Surrogate-model predictions

Compound  Method  Remark  Result
P$\bar{3}$m1 Zr$_{5}$Te$_{6}$ (10$\bar{1}$0)/Fm$\bar{3}$m SrF$_{2}$ (111)  ML-estimated r2SCAN+rVV10  this method failed a lab check: work of separation  work of separation per unit area 0.56 J/m2
La (001) on C-terminated Ti$_{3}$AlC (001) (antiperovskite structure)  ML-estimated r2SCAN+rVV10  this method has passed no lab check, and failed one on pairs that react  interface separation energy 2.08 J/m2
Pm$\bar{3}$m CoAl (110)/Pna2$_{1}$ BiInO$_{3}$ (110)  ML-estimated r2SCAN+rVV10  this method failed a lab check: work of separation  work of separation per unit area 1.54 J/m2
Pmmn RuB$_{2}$ (001)/Imm2 Cu$_{2}$SnTe$_{3}$ (101)  ML-estimated r2SCAN+rVV10  -  work of separation per unit area 2.33 J/m2
Ce (001) on HfO$_{2}$ (001) (baddeleyite structure)  ML-estimated r2SCAN+rVV10  this method failed a lab check: a work of adhesion's change between two substrates  interface separation energy 2.09 J/m2
P6$_{3}$/mmc Ta$_{4}$AlC$_{3}$ (0001)/I4/mmm BaO$_{2}$ (001)  ML-estimated r2SCAN+rVV10  this method failed a lab check: work of separation  work of separation per unit area 5.35 J/m2
Cmc2$_{1}$ Bi$_{2}$SiO$_{5}$ (100)/Fm$\bar{3}$m Na$_{2}$O (110)  ML-estimated r2SCAN+rVV10  -  work of separation per unit area 1.68 J/m2
Fm$\bar{3}$m ZrN (100)/P4/mmm Ba$_{2}$Nb$_{5}$O$_{9}$ (001)  ML-estimated r2SCAN+rVV10  -  work of separation per unit area 1.54 J/m2
I4/mcm Cr$_{5}$B$_{3}$ (101)/P6$_{3}$/mmc Mg (0001)  ML-estimated r2SCAN+rVV10  -  work of separation per unit area 2.94 J/m2
6H SiC (0001)A/P6$_{3}$mc GaN (0001)B  ML-estimated r2SCAN+rVV10  -  work of separation per unit area 7.26 J/m2
P6/mmm YSi$_{2}$ (11$\bar{2}$0)/P6/mmm LaCu$_{2}$ (10$\bar{1}$1)  ML-estimated r2SCAN+rVV10  -  work of separation per unit area 2.1 J/m2
C2/m Nb$_{2}$Se (001)/P6/mmm ThIr$_{5}$ (11$\bar{2}$1)  ML-estimated r2SCAN+rVV10  -  work of separation per unit area 2.83 J/m2
P6$_{3}$/mmc Ta$_{2}$GaC (0001)/P6$_{3}$/mmc Cd (0001)  ML-estimated r2SCAN+rVV10  -  work of separation per unit area 3.38 J/m2
Pm$\bar{3}$m HoRh (111)/P6/mmm HfB$_{2}$ (10$\bar{1}$1)  ML-estimated r2SCAN+rVV10  -  work of separation per unit area 3.57 J/m2
Im$\bar{3}$m V (110)/I4/mmm Rb$_{2}$HgO$_{2}$ (001)  ML-estimated r2SCAN+rVV10  this method failed a lab check: work of separation  work of separation per unit area 0.27 J/m2
P4/mbm V3B2(100) on Pbam Bi2Al4O9(010)  ML-estimated r2SCAN+rVV10  this method failed a lab check: work of separation  work of separation per unit area 2.36 J/m2
Fm$\bar{3}$m Ag (100)/Pmc2$_{1}$ ScAlN$_{2}$ (100) [wurtzite (11-20)]  ML-estimated r2SCAN+rVV10  this method failed a lab check: work of separation  work of separation per unit area 1.23 J/m2
Fm$\bar{3}$m K$_{2}$Te (111)/P6$_{3}$mc ZnO (11$\bar{2}$0)  ML-estimated r2SCAN+rVV10  -  work of separation per unit area 0.55 J/m2
P63/mmc Ti2InN(0001) on I4/mmm Gd2BiO2(101)  ML-estimated r2SCAN+rVV10  -  work of separation per unit area 2.95 J/m2
Pnnm Pd$_{2}$B (101)/Fd$\bar{3}$m Si (110)  ML-estimated r2SCAN+rVV10  this method failed a lab check: work of separation  work of separation per unit area 2.5 J/m2
Fm$\bar{3}$m Cu (100)/P4$_{2}$/mnm FeGa$_{3}$ (001)  ML-estimated r2SCAN+rVV10  this method failed a lab check: work of separation  work of separation per unit area 2.73 J/m2
P6$_{3}$/mmc Ti$_{3}$Al (20$\bar{2}$1)/R$\bar{3}$m RbTmO$_{2}$ (0001)  ML-estimated r2SCAN+rVV10  this method failed a lab check: work of separation  work of separation per unit area 0.41 J/m2
Pm$\bar{3}$m SmRh (110)/Fm$\bar{3}$m Pt (111)  ML-estimated r2SCAN+rVV10  -  work of separation per unit area 3.93 J/m2
Pc Ag$_{2}$ZnSiS$_{4}$ (010)/I$\bar{4}$2d CuInS$_{2}$ (101)  ML-estimated r2SCAN+rVV10  -  work of separation per unit area 0.62 J/m2
Nb (110) on Sr-terminated SrZrO$_{3}$ (010) (orthorhombic perovskite structure)  ML-estimated r2SCAN+rVV10  this method failed a lab check: a work of adhesion's change between two substrates  interface separation energy 1.29 J/m2
R$\bar{3}$c Ga$_{2}$O$_{3}$ (0001)/P6$_{3}$mc CdSe (0001)A  ML-estimated r2SCAN+rVV10  -  work of separation per unit area 0.43 J/m2
Fm$\bar{3}$m K$_{2}$S (111)/R$\bar{3}$c NaNO$_{3}$ (0001)  ML-estimated r2SCAN+rVV10  -  work of separation per unit area 0.34 J/m2
Cmc2$_{1}$ MoP$_{2}$ (010)/Cmcm CrB (111)  ML-estimated r2SCAN+rVV10  -  work of separation per unit area 2.3 J/m2
Pbcn V2C(110) on P-3m1 Ti2O(01-11)  ML-estimated r2SCAN+rVV10  -  work of separation per unit area 3.62 J/m2
I$\bar{4}$2m V$_{3}$S (110)/P4/mmm CoPt (100)  ML-estimated r2SCAN+rVV10  -  work of separation per unit area 3.88 J/m2
Pm$\bar{3}$m HoRh (110)/I$\bar{4}$2d AgAlTe$_{2}$ (101)  ML-estimated r2SCAN+rVV10  this method failed a lab check: work of separation  work of separation per unit area 1.64 J/m2
P-4m2 CdZnTe2(001) [zincblende (100)] on I4/mmm CaO2(001)  ML-estimated r2SCAN+rVV10  -  work of separation per unit area 0.38 J/m2